Estimated by a model fitted to DFT

When a Te–vacancy defect pair (Te_O–Va_O) in α-aluminum(III) oxide (R-3c, No. 167) is calculated with ML-DFT-HSE06 (remark: shallow levels aren't counted), the (2+/3+) charge transition level above the VBM is 1.16 eV.
We ran ML-predicted DFT-HSE06 on a Re–W defect pair (Re_Hf–W_Hf) in monoclinic hafnium(IV) oxide (P2_1/c, No. 14) (remark: shallow levels aren't counted) and found that its (2-/1-) charge transition level above the VBM is 4.98 eV.
We ran estimated DFT-HSE06 on an Ag–C defect pair (Ag_B–C_N) in boron nitride (F-43m, No. 216) (remark: shallow levels aren't counted) and found that its (3-/2-) charge transition level above the VBM is 4.19 eV.
We ran surrogate DFT-HSE06 on an Al–Cu defect pair (Al_C–Cu_C) in carbon (Fd-3m, No. 227) (remark: shallow levels aren't counted) and found that its (1+/2+) charge transition level above the VBM is 0.25 eV.
We ran surrogate DFT-HSE06 on an As–As defect pair (As_N–As_N) in aluminium nitride (remark: shallow levels aren't counted) and found that its (1+/2+) charge transition level above the VBM is 1.8 eV.
When a Ba–Re defect pair (Ba_Ga–Re_Ga) in beta-gallium sesquioxide (C2/m, No. 12) is calculated with surrogate DFT-HSE06 (remark: shallow levels aren't counted), the (2+/3+) charge transition level above the VBM is 0.92 eV.
We ran ML-estimated DFT-HSE06 on a Be–O defect pair (Be_Zr–O_i) in m-zirconium(IV) oxide (remark: shallow levels aren't counted) and found that its (2-/0) charge transition level above the VBM is 1.92 eV.
When a Ge–N defect pair (Ge_Zn–N_S) in zincblende zinc monosulfide (F-43m, No. 216) is calculated with ML-DFT-HSE06 (remark: shallow levels aren't counted), the (1-/1+) charge transition level above the VBM is 2.3 eV.
When interstitial F next to interstitial Na in alpha-quartz SiO2 (P3221) is calculated with surrogate DFT-HSE06 (remark: shallow levels aren't counted), the (2-/0) charge transition level above the VBM is 7.52 eV.
We ran ML-predicted DFT-HSE06 on a C–Cu defect pair (C_S–Cu_i) in 2H-moly disulfide (P6_3/mmc, No. 194) (remark: shallow levels aren't counted) and found that its (1-/0) charge transition level above the VBM is 0.5 eV.
We ran ML-estimated DFT-HSE06 on La on Hf's site next to Si on Zr's site in HfZrO4 (Pc) (an ordered alloy) (remark: shallow levels aren't counted) and found that its (0/1+) charge transition level above the VBM is 0.81 eV.
We ran ML-estimated DFT-HSE06 on a Ca–N defect pair (Ca_In–N_i) in indium monophosphide (remark: shallow levels aren't counted) and found that its (1-/0) charge transition level above the VBM is 0.98 eV.